Properties predicted by machine learning for known or invented materials:

ML-r2SCAN gives NaLa₂Ga₂As₅Se [P1, No. 1] an estimated band gap of 0.1 eV.

ML-r2SCAN gives intermetallic Mg₃PdCu₂ [Pm3̄m, No. 221] an estimated band gap of 0.0 eV.